{"compound": "YCo₂C₂", "space_group": "No. 139", "method": "ML-DFT-r2SCAN", "equivalent Debye temperature for the first phonon frequency moment [K]": 701}
{"compound": "barium indate", "space_group": "No. 40", "method": "ML-r2SCAN+U", "equivalent Debye temperature for the first phonon frequency moment [K]": 485}
{"compound": "Mg3ZnS3O", "space_group": "P21/m", "method": "ML-r2SCAN+rVV10", "equivalent Debye temperature for the first phonon frequency moment [K]": 495}
{"compound": "GaSiCN", "space_group": "Pmc21", "method": "ML-DFT-r2SCAN", "equivalent Debye temperature for the first phonon frequency moment [K]": 999}
{"compound": "TiTaBO6", "space_group": "P-421m", "method": "ML-DFT-r2SCAN", "equivalent Debye temperature for the first phonon frequency moment [K]": 910}
{"compound": "manganese dichloride", "space_group": "No. 164", "method": "ML-r2SCAN+U+rVV10", "equivalent Debye temperature for the first phonon frequency moment [K]": 320}
{"compound": "Mn3CuN", "space_group": "P42/nbc", "method": "ML-DFT-r2SCAN", "equivalent Debye temperature for the first phonon frequency moment [K]": 508}
{"compound": "Rb₆AlSb₃", "space_group": "No. 11", "method": "ML-r2SCAN+rVV10", "equivalent Debye temperature for the first phonon frequency moment [K]": 170}
{"compound": "Mg2Sc2O5", "space_group": "R3m", "method": "ML-DFT-r2SCAN", "equivalent Debye temperature for the first phonon frequency moment [K]": 732}
{"compound": "Zr₄CuGa", "space_group": "No. 97", "method": "ML-DFT-r2SCAN", "equivalent Debye temperature for the first phonon frequency moment [K]": 273}
{"compound": "BaCa₂Ta₆Ge₆", "space_group": "No. 63", "method": "ML-DFT-r2SCAN", "equivalent Debye temperature for the first phonon frequency moment [K]": 299}
{"compound": "NiTmTeS", "space_group": "No. 189", "method": "ML-r2SCAN+rVV10", "equivalent Debye temperature for the first phonon frequency moment [K]": 298}
{"compound": "Ni5Ir4Si", "space_group": "P4/mmm", "method": "ML-DFT-r2SCAN", "equivalent Debye temperature for the first phonon frequency moment [K]": 361}
{"compound": "Pd2Ga3", "space_group": "P6122", "method": "ML-DFT-r2SCAN", "equivalent Debye temperature for the first phonon frequency moment [K]": 268}
{"compound": "La₂(CN₂)₃", "space_group": "No. 167", "method": "ML-DFT-r2SCAN", "equivalent Debye temperature for the first phonon frequency moment [K]": 1058}
{"compound": "HgW₂Se₄", "space_group": "No. 164", "method": "ML-r2SCAN+rVV10", "equivalent Debye temperature for the first phonon frequency moment [K]": 319}
{"compound": "K₄Zn₃Ag₂Ge₃O₁₂", "space_group": "No. 2", "method": "ML-DFT-r2SCAN", "equivalent Debye temperature for the first phonon frequency moment [K]": 579}
{"compound": "Ca2MgSn3PdSe8", "space_group": "P1", "method": "ML-r2SCAN+rVV10", "equivalent Debye temperature for the first phonon frequency moment [K]": 247}
{"compound": "FeAlP2Se6", "space_group": "C2/m", "method": "ML-r2SCAN+rVV10", "equivalent Debye temperature for the first phonon frequency moment [K]": 365}
{"compound": "HgInSbTe", "space_group": "No. 160", "method": "ML-r2SCAN+rVV10", "equivalent Debye temperature for the first phonon frequency moment [K]": 190}
{"compound": "Te₄S₅", "space_group": "No. 87", "method": "ML-r2SCAN+rVV10", "equivalent Debye temperature for the first phonon frequency moment [K]": 278}
{"compound": "RaNaYTa₂Se₁₂", "space_group": "No. 216", "method": "ML-r2SCAN+rVV10", "equivalent Debye temperature for the first phonon frequency moment [K]": 262}
{"compound": "ordered Ba₀.₅Sr₀.₅Al₂C₂", "space_group": "No. 164", "method": "ML-DFT-r2SCAN", "equivalent Debye temperature for the first phonon frequency moment [K]": 708}
{"compound": "Ra₇Ir(BO₃)₆", "space_group": "No. 148", "method": "ML-DFT-r2SCAN", "equivalent Debye temperature for the first phonon frequency moment [K]": 838}